Surrogate-model predictions

ML-r2SCAN+rVV10 predicts that a film of Ta4N5(001) on HoRh(100) has a work of separation of 3.41 J/m².

ML-r2SCAN+rVV10 predicts that a film of YP(100) on MnGa(001) has a work of separation of 2.48 J/m².

ML-r2SCAN+rVV10 gives a film of cubic CdS(110) on BaZrO3(100) a work of separation of 0.7 J/m².

ML-r2SCAN+rVV10 predicts that a film of TaSe3(10-1) on Tm(0001) has a work of separation of 3 J/m².

ML-r2SCAN+rVV10 predicts that Pmmn Cu3Al(001) on Pm-3m TiRe(100) has a work of separation of 4.08 J/m².

ML-r2SCAN+rVV10 predicts that a film of MgO(100) on OsSb2(101) has a work of separation of 0.64 J/m².

ML-r2SCAN+rVV10 gives a film of LaZn5(11-21) on rhombohedral Al2O3(01-12) (remark: this method failed a lab check: work of separation) a work of separation of 1.2 J/m².

ML-r2SCAN+rVV10 gives a film of RhTe(10-10) on LaScO3(100) (remark: this method failed a lab check: work of separation) a work of separation of 0.67 J/m².

ML-r2SCAN+rVV10 gives the K(110)/CaF2(110) interface (remark: this method failed a lab check: a work of adhesion's change between two substrates) a work of separation of 0.39 J/m².

ML-r2SCAN+rVV10 predicts that C2/m Nb6C5(11-1) on Im-3m Na(110) has a work of separation of 1.4 J/m².

ML-r2SCAN+rVV10 predicts that a film of NbC(100) on In(110) has a work of separation of 1.01 J/m².

ML-r2SCAN+rVV10 predicts that P-3m1 Cs2PtC2(10-10) on Pbca HfO2(011) has a work of separation of 0.89 J/m².